In the case of Zr₂GaN, the room-temperature ML-estimated elastic modulus is 231 gigapascals.
In the case of ZrNb₄CSb₄ [Fm-3m], the room-temperature ML-estimated elastic modulus is 137 gigapascals.
In the case of SrCa₄Cu₂N₆, the room-temperature ML-estimated elastic modulus is 115 gigapascals.